These calculated values have been blurred a little, so none is exact.

We consider the GaN/In<sub>0.125</sub>Al<sub>0.125</sub>Ga<sub>0.75</sub>N interface grown on GaN(0001), for which the approximate HSE06+SOC conduction band lineup (In<sub>0.125</sub>Al<sub>0.125</sub>Ga<sub>0.75</sub>N measured from GaN) is about -0.19 eV.
For the conduction band lineup (Zn<sub>0.0625</sub>Mg<sub>0.9375</sub>S measured from Zn<sub>0.5</sub>Cd<sub>0.375</sub>Mg<sub>0.125</sub>S) of the Zn<sub>0.5</sub>Cd<sub>0.375</sub>Mg<sub>0.125</sub>S/Zn<sub>x</sub>Mg<sub>1−x</sub>S (x = 0.0625) interface grown on GaAs(001), approximate HSE06+SOC yields 0.63 eV.
[approximate HSE06+SOC] The conduction band lineup (Si<sub>0.15625</sub>Ge<sub>0.84375</sub> measured from Si<sub>0.5</sub>Ge<sub>0.5</sub>) for the Si<sub>1−x</sub>Ge<sub>x</sub> (x = 0.5)/Si<sub>1−x</sub>Ge<sub>x</sub> (x = 0.84375) interface grown on Si<sub>0.5</sub>Ge<sub>0.5</sub>(001) is about 0.07 eV.
Property: conduction band lineup (Hg<sub>0.6875</sub>Zn<sub>0.3125</sub>S<sub>0.25</sub>Se<sub>0.75</sub> measured from Cd<sub>0.9375</sub>Mg<sub>0.0625</sub>S); system: Cd0.9375Mg0.0625S/Hg0.6875Zn0.3125S0.25Se0.75 on InP(001); approximate HSE06+SOC value: -0.95 eV.
For the Al<sub>0.625</sub>Ga<sub>0.375</sub>As<sub>0.0625</sub>Sb<sub>0.9375</sub>/AlAs<sub>1−x</sub>Sb<sub>x</sub> (x = 0.9375) interface grown on GaSb(001), the conduction band lineup (AlAs<sub>0.0625</sub>Sb<sub>0.9375</sub> measured from Al<sub>0.625</sub>Ga<sub>0.375</sub>As<sub>0.0625</sub>Sb<sub>0.9375</sub>) at the approximate HSE06+SOC level of theory is about -0.10 eV.
Turning to the GaAs/In<sub>0.25</sub>Al<sub>0.75</sub>As<sub>0.5</sub>P<sub>0.5</sub> interface grown on GaAs(001), the approximate HSE06+SOC conduction band lineup (In<sub>0.25</sub>Al<sub>0.75</sub>As<sub>0.5</sub>P<sub>0.5</sub> measured from GaAs) amounts to 0.22 eV.
For BiYO3/Sr0.5Pb0.5ZrO3 on Sr0.5Pb0.5ZrO3(001) (remark: this method failed a lab check: barrier for electrons), the conduction band lineup (Sr<sub>0.5</sub>Pb<sub>0.5</sub>ZrO<sub>3</sub> measured from BiYO<sub>3</sub>) expected from approximate dielectric-dependent hybrid+SOC is 0.47 eV.
If you need the conduction band lineup (Al<sub>0.1875</sub>Ga<sub>0.8125</sub>Sb measured from Al<sub>0.3125</sub>Ga<sub>0.6875</sub>As<sub>0.5</sub>Sb<sub>0.5</sub>) for the Al<sub>0.3125</sub>Ga<sub>0.6875</sub>As<sub>0.5</sub>Sb<sub>0.5</sub>/Al<sub>x</sub>Ga<sub>1−x</sub>Sb (x = 0.1875) interface grown on InP<sub>0.6875</sub>Sb<sub>0.3125</sub>(001), approximate HSE06+SOC gives 0.21 eV.
For the conduction band lineup (AgTaO<sub>3</sub> measured from LaAl<sub>0.75</sub>In<sub>0.25</sub>O<sub>3</sub>) for the LaAl<sub>x</sub>In<sub>1−x</sub>O<sub>3</sub> (x = 0.75)/AgTaO<sub>3</sub> interface grown on LaAl<sub>0.75</sub>In<sub>0.25</sub>O<sub>3</sub>(001) (remark: this method failed a lab check: barrier for electrons), the approximate dielectric-dependent hybrid+SOC value is about -2.3 eV.
If approximate HSE06+SOC is used for the InAs<sub>1−x</sub>P<sub>x</sub> (x = 0.5625)/GaP<sub>1−x</sub>Sb<sub>x</sub> (x = 0.6875) interface grown on InP(001), the resulting conduction band lineup (GaP<sub>0.3125</sub>Sb<sub>0.6875</sub> measured from InAs<sub>0.4375</sub>P<sub>0.5625</sub>) is about 0.6 eV.
Approximate HSE06+SOC puts the conduction band lineup (In<sub>0.5</sub>Ga<sub>0.5</sub>P measured from GaAs) for the GaAs/In<sub>x</sub>Ga<sub>1−x</sub>P (x = 0.5) interface grown on GaAs(001) at 0.33 eV.
Note that the approximate HSE06+SOC conduction band lineup (InAs<sub>0.875</sub>Sb<sub>0.125</sub> measured from Al<sub>0.625</sub>Ga<sub>0.375</sub>Sb) for Al0.625Ga0.375Sb/InAs0.875Sb0.125 on GaAs0.125Sb0.875(001) is about -1.38 eV.
As for the In<sub>0.4375</sub>Al<sub>0.5625</sub>As<sub>0.1875</sub>P<sub>0.8125</sub>/Al<sub>x</sub>Ga<sub>1−x</sub>As (x = 0.3125) interface grown on GaAs(001), the conduction band lineup (Al<sub>0.3125</sub>Ga<sub>0.6875</sub>As measured from In<sub>0.4375</sub>Al<sub>0.5625</sub>As<sub>0.1875</sub>P<sub>0.8125</sub>) with approximate HSE06+SOC comes out at about 0.06 eV.
